None of the values below was calculated or measured; each is a machine-learned estimate of what the named method would yield. Some random noise has been added.

Next is an added silver atom on top of the layer next to the palladium adatom in 1L WS2 (remark: all defects neutral), where estimated HSE06 puts the pairwise binding energy at 1.1 eV.
This section concerns an overlayer of Ir(111) on tetragonal zirconia-structured ZrO2(101) with 4.4 chlorine atoms per square nanometre at the buried interface (remark: not checked against measurements), whose relaxed work of separation in estimated r2SCAN is about 0.1 J m-2.
Note that the estimated HSE06 binding energy (positive if they attract) (between neutral defects) for interstitial Ru neighboring interstitial C (Ru_i–C_i) in bixbyite In2O3 is 1.0 eV.
Modelling RuAl(110)/MgAl2O4(001) with 8.4e14 atoms/cm² of fluorine between film and substrate (remark: this method failed a lab check: a work of adhesion's change between two substrates) with estimated r²SCAN+rVV10, one finds that the work of separation is 0.65 J m-2.
If you need the pair binding energy for neutral pair from neutral constituents (positive if bound) for As on Si's site next to interstitial Co in zinc-blende SiGe (F-43m, an ordered alloy), estimated HSE06 gives 0.6 eV.
Our estimated r²SCAN+rVV10 estimate of the interfacial work of separation for the TiN(001)/ThO2(110) junction incorporating boron at 4.5 atoms per nm² (remark: this method failed a lab check: a work of adhesion's change between two substrates) is 1.0 J m-2.
System: the Cr(110)/Ta-ended tungsten carbide-structured TaN(0001) boundary decorated with 10.1 atoms/nm² of carbon (remark: not checked against measurements); functional: estimated r2SCAN; impurity-modified work of separation: about 6.62 J m-2.
With exchange and correlation described by estimated HSE06, the binding energy Eb for neutral pair from neutral constituents (energy cost of separating the pair) for the W_{i}–W_{i} pair in α-germanium is 2.0 eV.
Within estimated HSE06, the binding energy (positive if they attract) (between neutral defects) for Au_i–Se_As in zinc-blende AlAs (F-43m, no. 216) comes to 1.1 eV.
The entry for the Ni(111)/Hf-ended SrHfO3(010) junction incorporating hydrogen at 5.0 atoms per nm² (remark: not checked against measurements) records the estimated r2SCAN work of separation after relaxation as about 0.7 J m-2.
